- Ba4Tc2O9(BO3) in No. 8: ML-hybrid DFT (HSE06) predicted band gap 1.46 eV
- CaNp(PO4)2 in No. 5: ML-hybrid DFT (HSE06) predicted band gap 3.53 eV
- CaZr7Ti3V21N48 in No. 11: ML-hybrid DFT (HSE06) predicted band gap 0.00 eV
- CuC2F8 in No. 14: ML-hybrid DFT (HSE06) predicted band gap 4.76 eV
- Ca-Zn-Sc compound CaZnSc4 in No. 14: ML-hybrid DFT (HSE06) predicted band gap 0.00 eV
- thallium aluminum vanadium sulfide (TlAl2V3S8) in No. 4: ML-hybrid DFT (HSE06) predicted band gap 1.48 eV
- Ge2Te3 in No. 5: ML-HSE06+D3 predicted band gap 1.35 eV
- PbTeSe3 in No. 62: ML-hybrid DFT (HSE06) predicted band gap 1.07 eV
- potassium thallium mercury fluoride (KTlHgF6) in No. 149: ML-hybrid DFT (HSE06) predicted band gap 4.23 eV
- RbAg15Mg8Si8Se32 in No. 81: ML-hybrid DFT (HSE06) predicted band gap 2.10 eV
- NaLiN2F in No. 81: ML-hybrid DFT (HSE06) predicted band gap 1.87 eV
- RbNi2F5 in P21/c: ML-hybrid DFT (HSE06) predicted band gap 5.86 eV
- Be2GaO2(BO3) in Imma: ML-hybrid DFT (HSE06) predicted band gap 5.99 eV
- MgSiO2(CO3) in No. 1: ML-DD-r2SCANH with spin-orbit coupling predicted band gap 9.63 eV
- dysprosium indium gallium oxide (Dy4InGa3O12) in No. 206: ML-GW (G0W0 from r2SCAN) (remark: 4f levels left out) predicted band gap 5.11 eV
- Ga2SiSe in No. 33: ML-hybrid DFT (HSE06) predicted band gap 1.71 eV